ML-r²SCAN+rVV10 gives Al2MoW3Se6S5 (space group P-421m, No. 113) a F_vib including zero-point energy at 200 K of 27.7 meV per atom.